Output of a DFT surrogate for possibly hypothetical materials (not first-principles results):

[ML-r2SCAN+rVV10] single-layer antimonene in contact with NiSi2(111): rigid work of separation = 0.8 J/m^2
[ML-r2SCAN+rVV10] single-layer SnO in contact with Sb(01-12): rigid work of separation = 0.3 J/m^2
[ML-r2SCAN+rVV10] monolayer MoSSe (S side down) on Rh(100): rigid work of separation = 1.9 J/m^2
[ML-r2SCAN+rVV10] single-layer InSe in contact with HfTe2: rigid work of separation = 0.3 J/m^2